Estimates from a network trained on simulations

## amorphous Mo87Al13 oxide
ML-r2SCAN with HSE06's shift results
remark: a learned potential made the glass; this method failed a lab check
predicted Tauc gap: 3.96 eV